Neural-network predictions for possibly hypothetical materials (not calculations):

SrPdF6 (R-3)
functional: ML-r2SCAN+U
bulk modulus B: 22 GPa

In0.125Al0.375Ga0.5N–In0.0625Al0.875Ga0.0625N heterointerface on AlN(0001)
functional: ML-HSE06+SOC
remark: this method failed a lab check
valence band lineup (In0.125Al0.375Ga0.5N measured from In0.0625Al0.875Ga0.0625N): 0.6 eV

Sr8Zn4Cu4Sn7Ge (P-6)
functional: ML-r²SCAN
bulk modulus B: 46 GPa

Ti8RhPd3 (P4/mmm)
functional: ML-r²SCAN
G: 66 GPa

monolayer GeS on Ir(111)
functional: ML-r2SCAN+rVV10
work of separation without relaxation: 2.2 J/m^2

Ca4YBiTa2O12 (P1), (100) surface
functional: ML-r²SCAN
γ_surf: 1.1 J/m^2

HfScOxNy glass (Hf:Sc = 71:29, O:N = 90:10)
functional: ML-r²SCAN
remark: a learned potential made the glass
static dielectric constant: 21

Pd8GaSb2(001) surface (Immm)
functional: ML-r²SCAN
γ_surf: 1.2 J/m^2

amorphous Sb6Ga10Te66Se18
functional: ML-r2SCAN+D3
remark: a learned potential made the glass
estimated E_gap (excl. tail states): 0.9 eV

CaNi(SeO3)2(10-14) surface (R-3), from the bulk band edges
functional: ML-r2SCAN+U
valence band maximum below the vacuum level: 6.5 eV

rhombohedral RbLuS2(10-11)/cubic PoO2(111) stack
functional: ML-r2SCAN+rVV10
remark: this method failed a lab check
work of separation (WoS): 0.7 J/m^2

NaNbAg2 (Fm-3m)
functional: ML-r²SCAN
r2SCAN plasma frequency: 3.8 eV

Mg3CoAl3Si2 (P-62m)
functional: ML-r²SCAN
Drude plasma frequency: 4.4 eV

Sc2S2ICl (Pmm2)
functional: ML-r2SCAN+rVV10
CBM effective mass: 1.5 m_e

Rb(O2)2Cl2 (Pca2_1)
functional: ML-r2SCAN+rVV10 and HSE06
ion-clamped dielectric constant: 2.7

Y3Mg2ZrV10Ge6 (R3m)
functional: ML-r²SCAN
G: 57 GPa